The following values are all machine-learning estimates of the named functional's results, rather than calculations or measurements. Some random noise has been added.

The ML-estimated HSE06 data give the pair binding energy (energy of the isolated neutral defects minus that of the neutral pair) for a complex of the Ru_i defect and one Cu atom in place of a host Sr atom at nearest-neighbour separation in SrTiO3 (I4/mcm) as 5.0 eV.
Going by ML-estimated HSE06, the defect binding energy (pair and separate parts all uncharged, positive means bound) for La occupying one Mg site directly beside a single Te atom replacing O in rock-salt MgO should be -0.5 eV.
ML-estimated HSE06 predicts the pair binding strength (energy by which the neutral pair lies below its separate neutral constituents) for substitutional Co on the Zn site directly beside a vacant Zn site in ZnSe (F-43m) to be 2.2 eV.
We report the ML-estimated HSE06 binding energy (energy released when two neutral defects form a neutral pair) for a vacant N site paired with Bi substituting for N at nearest-neighbour distance in BN (P63/mmc) as 2.92 eV.
As for the nearest-neighbour pair of the P_O substitutional defect and the Bi_Sn substitutional defect in SnO, the pair binding energy (neutral charge states, negative if unbound) with ML-estimated HSE06 comes out at 1.3 eV.
When the nearest-neighbour configuration of a single F interstitial and the H-on-O substitution in GeO2 (P3121) is treated with ML-estimated HSE06, the defect-pair binding energy (all species neutral, positive for attraction) is 3.15 eV.
Note on a single Mo vacancy directly beside W on the Mo sublattice in monolayer MoSe2: binding energy (energy released when two neutral defects form a neutral pair) with ML-estimated HSE06 is about 0.9 eV.
For the pair dissociation energy (energy needed to split the neutral pair into isolated neutral defects) of an interstitial Ru atom and substitutional Bi on the Sn site on neighbouring sites in litharge-type SnO, ML-estimated HSE06 yields about 0.9 eV.
With exchange and correlation described by ML-estimated HSE06, the neutral-state binding energy for Br on the N sublattice immediately neighbouring one Sn atom in place of a host Ga atom in GaN is 0.5 eV.
We consider a complex of Bi occupying one C site and the Co interstitial at nearest-neighbour separation in 4H-SiC, for which the ML-estimated HSE06 binding energy (neutral pair relative to its separate neutral parts, positive if bound) is 0.5 eV.
This section concerns one Te atom in place of a host O atom with interstitial Hf as its nearest neighbour in rutile TiO2, whose binding energy (separated minus paired, all defects neutral) in ML-estimated HSE06 is -1.1 eV.
This section concerns one vanadium atom in an interstitial position as a nearest neighbour of one Se atom in place of a host Sb atom in zinc-blende GaSb, whose pair dissociation energy (energy needed to split the neutral pair into isolated neutral defects) in ML-estimated HSE06 is 0.2 eV.
